ML-DFT-r2SCAN gives Ag8Zn2Al (space group C2/m) a shear modulus of 26.9 GPa.
ML-DFT-r2SCAN predicts that B4GdNb (space group Pbam, no. 55) has a plasma frequency of 2.39 eV.
ML-DFT-r2SCAN predicts that AuBaNi2Pt (space group I4mm, no. 107) has a shear modulus of 34.2 GPa.
ML-DFT-r2SCAN gives Te dissolved in Cu at 750 K a free energy of segregation to grain boundaries of -0.92 eV.
ML-DFT-r2SCAN gives glassy Zr36Se64 (remark: a learned potential made the glass) a static dielectric constant of 21.6.
ML-DFT-HSE06 predicts that the (2-1-14) surface of O6TeTiZn (space group P-31c, no. 163) (from the bulk band edges) has an ionization energy of 8.86 eV.
ML-r2SCAN+rVV10 with HSE06 band edges predicts that an OsAl2(110) (I4/mmm)/C(110) (Fd-3m) stack, coincidence cell 2 has a valence offset (film less substrate) of 0.70 eV.
ML-r2SCAN+rVV10 with HSE06 band edges predicts that a CdS(10-10) (P63mc)/InSe(0001) (R3m) stack, coincidence cell 2 has a valence offset (film less substrate) of -0.48 eV.
ML-HSE06 on a learned potential's paths predicts that migration of the sodium vacancy in AlNaSe2 (space group C2/c, no. 15) (ion charge: 1, path: the easiest) has a migration barrier of 0.35 eV.
ML-DFT-r2SCAN predicts that glassy 74.2SrO–25.8Y2O3 (mol%) (remark: a learned potential made the glass) has a static dielectric constant of 15.1.
ML-r2SCAN+rVV10 with HSE06 band edges predicts that Pm-3m ScPt(110) on Fm-3m SrO(100) (remark: this method failed a lab check) has an electron barrier of 0.74 eV.
ML-DFT-r2SCAN predicts that a neutral oxygen vacancy (V_O) in BaGd2Mn2O7 (space group P42/mnm, no. 136) (O-rich chemical potentials) has a defect formation energy of 4.01 eV.